Rough figures, taken from calculations and perturbed at random

formula  symmetry  system  functional  remark  result
α-quartz O2Si  -  Al_Si–As_Si pair  approximate HSE  -  binding energy (positive if they attract) (Fermi level at the valence band's top) 0.73 eV
β-N4Si3  -  As diffusing interstitially, -1 charge state  approximate r²SCAN  -  migration barrier (along [0 0 1]) 0.33 eV
MgO  No. 225  Al_Mg–B_Mg pair  approximate HSE  Al_Mg–B_Mg(-3) can rearrange into a lower defect; Al_Mg–B_Mg(-3) has rearranged away from the named sites; the host may rearrange around Al_Mg–B_Mg(-3); some electrons of Al_Mg–B_Mg(-3) may be the host's own; Al_Mg–B_Mg can rearrange into a lower defect; some electrons of B_Mg(-2) may be the host's own  binding energy (positive if they attract) (Fermi level at the conduction band's bottom) 2.07 eV
4H-SiC  P63mc  Sc on Si's site next to interstitial H  approximate HSE  at or just beyond a band edge in HSE06  transition level above valence band (+1/0) -0.3 eV
zircon-type O4SiZr  -  Ar diffusing interstitially, neutral  approximate r²SCAN  In r2SCAN a form with the displaced host atom further from the guest, or the host further rearranged, lies up to 0.2 eV below the lowest compact form  migration barrier (along [0 0 1]) 0.27 eV
bixbyite In2O3  -  Cu diffusing interstitially, +2 charge state, unpaired electrons: 1  approximate r²SCAN  -  migration barrier (in all three dimensions) 0.52 eV
bixbyite O3Y2  -  Mn diffusing interstitially, +3 charge state, unpaired electrons: 4  approximate r²SCAN  r2SCAN's barrier changed by -0.33 eV from the smaller supercell to the larger, so it may not be converged in the cell's size  migration barrier (in all three dimensions) 0.51 eV
zincite (OZn)  -  Mg_Zn–N_O pair  approximate HSE  -  binding energy (positive if they attract) (Mg_Zn(0) + N_O(-1) → Mg_Zn–N_O(-1)) 0.12 eV